Ga4GeB3 [No. 6] by ML-r2SCAN → volume per atom 14.4 Å³/atom
Pd4Rh2HfSb4 [No. 121] by ML-r2SCAN → constant-volume specific heat (Cv, 298 K) 0.203 J g⁻¹ K⁻¹